Estimates from a network trained on simulations for real and hypothetical materials:

[ML-DFT-r2SCAN] HfTa12N(010) surface (P2/m): electron work function = 4.63 eV
[ML-DFT-r2SCAN] ZrCu4Te12Pd5(20-23) surface (P-6m2): electron work function = 4.94 eV
[ML-DFT-r2SCAN] Zr3Ni2Zn(201) surface (P4/mmm): electron work function = 3.72 eV
[ML-DFT-r2SCAN] Mo5Os4Ir15(100) surface (C2/m): electron work function = 4.98 eV
[ML-DFT-r2SCAN] VB2Si6(201) surface (C222): electron work function = 4.64 eV
[ML-DFT-r2SCAN] Ba3Ag4Al4 (I-43m), (100) surface: electron work function = 2.80 eV
[ML-DFT-r2SCAN] Y3Bi4 (Cmcm), (010) surface: electron work function = 4.01 eV
[ML-DFT-r2SCAN] ZnOs3(001) surface (I4/m): electron work function = 4.48 eV